Formula & Symmetry & System & Method & Solution energy relative to the elemental solute [eV] \\
\hline
Pd & Fm-3m & dilute Si solute & ML-DFT (r2SCAN) & -1.83 \\
C & No. 194 & dilute N substitutional (N$_\text{C}$) & ML-r²SCAN+rVV10 & 1.02 \\